# ML estimates for real and hypothetical materials

We ran ML-DFT-r2SCAN on Ta<sub>4</sub>TiPd<sub>7</sub>Pt (Immm) and found that its Pugh's ductility index (B/G) is 2.62.

When Rb<sub>3</sub>IrSn<sub>4</sub> (Pmmn) is calculated with ML-DFT-r2SCAN, the estimated volume deformation potential of the band gap a<sub>V</sub> is 0.34 eV.

When a neutral C vacancy in Mo2Ga2C (P63/mmc) (C-rich) is calculated with ML-DFT-r2SCAN, the total magnetic moment change ΔM is 0.00 μB.

We ran ML-DFT-r2SCAN on K<sub>15</sub>CuSi<sub>16</sub>O<sub>16</sub>N<sub>16</sub> (P1) and found that its longitudinal wave velocity is 7.33 km/s.